Output of a DFT surrogate for known or invented materials (not calculations):

the Au(111)/AlN(10-10) interface, coincidence cell 2 was studied in ML-r2SCAN+rVV10 with HSE06 band edges (remark: this method failed a lab check), where its n-type barrier height equals 3.35 eV.
Within ML-r2SCAN+rVV10 with HSE06 band edges, Cmcm Pd3Te2(010) on P42/mnm MgSb2O6(101), fit 3 (remark: this method failed a lab check) is found to have an n-type barrier height of 0.40 eV.
Within ML-r2SCAN+rVV10 with HSE06 band edges, the monoclinic MoO2(010)/MoSe2(0001) interface (remark: this method failed a lab check) is found to have an n-type barrier height of 1.30 eV.
Within ML-r2SCAN+rVV10 with HSE06 band edges, the Ta3Al2C(110)/YScO3(001) interface (remark: this method failed a lab check) is found to have an n-type barrier height of 2.44 eV.
Within ML-r2SCAN+rVV10 with HSE06 band edges, the PtCoO2(01-12)/AlF3(0001) interface (remark: this method failed a lab check) is found to have an n-type barrier height of 4.05 eV.
the ScPd3(100)/MgSiN2(010) interface was studied in ML-r2SCAN+rVV10 with HSE06 band edges (remark: this method failed a lab check), where its n-type barrier height equals 3.01 eV.
Within ML-r2SCAN+rVV10 with HSE06 band edges, the Sc5Ge3(0001)/CaZn2P2(0001) interface (remark: this method failed a lab check) is found to have an n-type barrier height of 0.66 eV.
Pnma TiSi(001) on F-43m AgI(110) was studied in ML-r2SCAN+rVV10 with HSE06 band edges (remark: this method failed a lab check), where its n-type barrier height equals 0.76 eV.
the FeCo(110)/Te2O5(001) interface was studied in ML-r2SCAN+rVV10 with HSE06 band edges (remark: this method failed a lab check), where its n-type barrier height equals 0.80 eV.
Within ML-r2SCAN+rVV10 with HSE06 band edges, the TaRu(101)/UN2(110) interface (remark: this method failed a lab check) is found to have an n-type barrier height of 0.24 eV.
Within ML-r2SCAN+rVV10 with HSE06 band edges, the Ru(0001)/La2O2S(0001) interface, coincidence cell 2 (remark: this method failed a lab check) is found to have an n-type barrier height of 1.56 eV.
the V3B4(001)/Bi2Se3O10(110) interface was studied in ML-r2SCAN+rVV10 with HSE06 band edges (remark: this method failed a lab check), where its n-type barrier height equals 1.49 eV.
Fm-3m Ag(100) on I4/mmm Ba2PbO4(001) was studied in ML-r2SCAN+rVV10 with HSE06 band edges (remark: this method failed a lab check), where its n-type barrier height equals 0.11 eV.
the Nb3Se4(10-10)/rhombohedral CuAlO2(01-12) interface was studied in ML-r2SCAN+rVV10 with HSE06 band edges (remark: this method failed a lab check), where its n-type barrier height equals 1.22 eV.
Cmmm Nb5B6(010) on Fd-3m MgAl2O4(110) was studied in ML-r2SCAN+rVV10 with HSE06 band edges (remark: this method failed a lab check), where its n-type barrier height equals 2.83 eV.
Within ML-r2SCAN+rVV10 with HSE06 band edges, the Ti6O(0001)/Mg4Ta2O9(0001) interface (remark: this method failed a lab check) is found to have an n-type barrier height of 0.78 eV.
the TaS2(0001)/Ag2ZnSiS4(010) interface was studied in ML-r2SCAN+rVV10 with HSE06 band edges (remark: this method failed a lab check), where its n-type barrier height equals 2.35 eV.
Within ML-r2SCAN+rVV10 with HSE06 band edges, the Ti3Al(10-10)/AgSbF6(110) interface (remark: this method failed a lab check) is found to have an n-type barrier height of 0.19 eV.
Within ML-r2SCAN+rVV10 with HSE06 band edges, the Ga(111)/CaPdF6(01-12) interface (remark: this method failed a lab check) is found to have an n-type barrier height of 0.87 eV.
Within ML-r2SCAN+rVV10 with HSE06 band edges, the ScAl3(100)/cubic CdSe(110) interface (remark: this method failed a lab check) is found to have an n-type barrier height of -0.27 eV.
Within ML-r2SCAN+rVV10 with HSE06 band edges, R32 Ni3S2(21-31) on Fm-3m MnO(100) (remark: this method failed a lab check) is found to have an n-type barrier height of 1.72 eV.
the NbO(110)/CaMg2Bi2(0001) interface was studied in ML-r2SCAN+rVV10 with HSE06 band edges (remark: this method failed a lab check), where its n-type barrier height equals 0.44 eV.
Within ML-r2SCAN+rVV10 with HSE06 band edges, the Ba3SnO(111)/SrMoO4(001) interface (remark: this method failed a lab check) is found to have an n-type barrier height of 0.46 eV.
the NbGa3(001)/BaMg2Sb2(0001) interface was studied in ML-r2SCAN+rVV10 with HSE06 band edges (remark: this method failed a lab check), where its n-type barrier height equals 0.37 eV.
Within ML-r2SCAN+rVV10 with HSE06 band edges, P63/mmc PtSb(10-11) on Fm-3m NaBr(100) (remark: this method failed a lab check) is found to have an n-type barrier height of 2.44 eV.
Within ML-r2SCAN+rVV10 with HSE06 band edges, the Ir(110)/BaSnO3(110) interface, coincidence cell 4 (remark: this method failed a lab check) is found to have an n-type barrier height of -0.06 eV.
Within ML-r2SCAN+rVV10 with HSE06 band edges, the YSb(100)/Ag2GeO3(010) interface (remark: this method failed a lab check) is found to have an n-type barrier height of -0.10 eV.
Within ML-r2SCAN+rVV10 with HSE06 band edges, the HfTe2(0001)/RbAlF4(001) interface (remark: this method failed a lab check) is found to have an n-type barrier height of 5.58 eV.
Within ML-r2SCAN+rVV10 with HSE06 band edges, Pm-3m LuMg(100) on P4mm BaTiO3(210) (remark: this method failed a lab check) is found to have an n-type barrier height of 0.04 eV.
Within ML-r2SCAN+rVV10 with HSE06 band edges, the NiGe(101)/Sr2Nb2O7(010) interface (remark: this method failed a lab check) is found to have an n-type barrier height of 0.16 eV.
the TbAs(100)/MgO(100) interface was studied in ML-r2SCAN+rVV10 with HSE06 band edges (remark: this method failed a lab check; 4f levels left out), where its n-type barrier height equals 3.41 eV.
the TiC(100)/SiO2(101) [I-42d] interface, coincidence cell 2 was studied in ML-r2SCAN+rVV10 with HSE06 band edges (remark: this method failed a lab check), where its n-type barrier height equals 3.68 eV.